# Approximate values from a learned model for possibly hypothetical materials

formula & symmetry & case & theory & result \\
\hline
Zr$_{3}$SiO$_{8}$ & P-43m, cubic & - & ML-DFT (r2SCAN) & mean lattice thermal conductivity with one isotope of each element at 300 K by the Boltzmann equation in r2SCAN 7.3 W/(m K) \\
HgCd$_{4}$S$_{5}$ & R3m, rhombohedral & - & ML-r2SCAN+rVV10 & mean lattice thermal conductivity with one isotope of each element at 300 K by the Boltzmann equation in r2SCAN 2.14 W/(m K) \\
CsNaTiO$_{3}$ & C2/c, monoclinic & for T = 300 K & ML-DFT (r2SCAN) & isotopically pure lattice thermal conductivity 3.5 W/(m K) \\
LaYV2O8 & Cmm2 & - & ML-DFT (r2SCAN) & mean lattice thermal conductivity with one isotope of each element at 300 K by the Boltzmann equation in r2SCAN 2.95 W/(m K) \\
Ga2Al2P2O9 & Pbam & at 300 K & ML-DFT (r2SCAN) & isotopically pure lattice thermal conductivity 4.2 W/(m K) \\
Cs$_{3}$GeTe$_{3}$ & C2/c, monoclinic & for T = 300 K & ML-DFT (r2SCAN) & isotopically pure lattice thermal conductivity 0.263 W/(m K) \\
LuAuO2 & R-3m & - & ML-DFT (r2SCAN) & mean lattice thermal conductivity with one isotope of each element at 300 K by the Boltzmann equation in r2SCAN 11.8 W/(m K) \\
Ba$_{2}$NiZrS$_{5}$ & Cmc2$_{1}$, orthorhombic & for T = 300 K & ML-r2SCAN+rVV10 & isotopically pure lattice thermal conductivity 1.81 W/(m K) \\
AgCuCdSiS$_{4}$ & Pc, monoclinic & for T = 300 K & ML-DFT (r2SCAN) & isotopically pure lattice thermal conductivity 1.22 W/(m K) \\
Sr$_{2}$La$_{2}$O$_{5}$ & Pnma, orthorhombic & for T = 300 K & ML-DFT (r2SCAN) & isotopically pure lattice thermal conductivity 1.99 W/(m K) \\
TlFeSe$_{2}$ & C2/m, monoclinic & - & ML-r2SCAN+rVV10 & mean lattice thermal conductivity with one isotope of each element at 300 K by the Boltzmann equation in r2SCAN 0.53 W/(m K) \\
Be$_{4}$Al$_{4}$BiAs$_{7}$ & Fdd2, orthorhombic & for T = 300 K & ML-DFT (r2SCAN) & isotopically pure lattice thermal conductivity 18.9 W/(m K) \\
CsRbPtH2 & R3m & - & ML-DFT (r2SCAN) & mean lattice thermal conductivity with one isotope of each element at 300 K by the Boltzmann equation in r2SCAN 1.11 W/(m K) \\
Hf$_{2}$ZrTe$_{6}$Se$_{3}$ & C2/c, monoclinic & for T = 300 K & ML-r2SCAN+rVV10 & isotopically pure lattice thermal conductivity 2.19 W/(m K) \\
Cs$_{4}$P$_{2}$Se$_{9}$ & C2/c, monoclinic & for T = 300 K & ML-DFT (r2SCAN) & isotopically pure lattice thermal conductivity 0.280 W/(m K) \\
barium yttrium oxide & Pnma, orthorhombic & temperature: 300 & ML-DFT (r2SCAN) & mean lattice thermal conductivity with one isotope of each element at 300 K by the Boltzmann equation in r2SCAN 5.6 W/(m K) \\